Rough figures, taken from calculations and perturbed at random

Calculations on a defect pair of substitutional vanadium on the Si site and antisite C on the Si sublattice in 4H-SiC with approximate HSE yield a binding energy (neutral pair from neutral constituents, energy cost of separating the pair) of -0.19 eV. Calculations on the Mo monovacancy paired with one Ta atom in place of a host Mo atom at nearest-neighbour distance in 2H-MoS2 (P63/mmc) with approximate HSE06 yield a pair binding energy for a Fermi level at mid-gap of -0.32 eV. Calculations on the nearest-neighbour pair of the Zr-on-Sc substitution and a single N atom replacing O in cubic Sc2O3 (Ia-3) with approximate HSE06 yield an energy gain upon N_O(-1) + Zr_Sc(+1) → N_O–Zr_Sc(0) of 0.92 eV. With approximate r2SCAN, we obtain for the interstitial F atom in charge state -1 in TiO2 (I41/amd) (anatase) an energy barrier for diffusion (excluding formation) (in all three dimensions) of 0.11 eV.